Estimates, from a fitted model

Columns: ML-estimated band gap [eV]; ML-estimated formation enthalpy [eV/atom]; ML-estimated Debye temperature [K]; ML-estimated atomic volume [Å^3]
RhAgBa4Se6 1.0 -1.57 191 28.9
Mo0.3Pt0.7S2 1.0 -0.46 222 19.28
Mn3Mo3O10 1.4 -2.06 448 11.57
K0.2Na0.8ZnP 1.7 -0.54 335 20.5
Al2ZnTe2S2 3.0 -0.93 270 25.3
LiMg2H3Br2 4.7 -0.95 322 16.19
LaN5Si2.85Ge0.15 4.5 -1.43 665 11.90
Mo2BiInO9 [Pnma] 2.9 -1.82 292 14.48
ordered Al0.875Ga0.125As 2.2 -0.57 378 22.6
Co0.98Fe0.02Mn2O4 1.8 -1.85 501 10.62
In0.72Ga1.28PdSe4 1.5 -0.63 203 24.8
CuO6Te0.4W0.6Mg2 2.5 -2.17 515 10.59
CsClF2O2 6.8 -1.13 150 20.3
Bi2Tl2SeS3 0.35 -0.37 169 27.2
Mg4CdTe5 [F-43m] 2.8 -0.94 181 33.1
CuRhO1.96Si0.04 2.0 -0.85 359 11.63
Te2Cl2O9 3.7 -0.50 224 16.46
HgGa2O4 3.0 -1.72 327 11.86
Al0.85Ga0.15As0.87Sb0.13 1.8 -0.52 361 23.5
TlHoS2 2.0 -1.67 210 25.6
Ca3Si0.29Ge0.71O 0.8 -1.70 438 21.3
RbCe2Te4Cu 1.2 -1.39 155 34.2
Hg3K2Se4 1.9 -0.67 137 28.9
C0.94H0.06 [P63/mmc] 1.9 0.03 849 8.55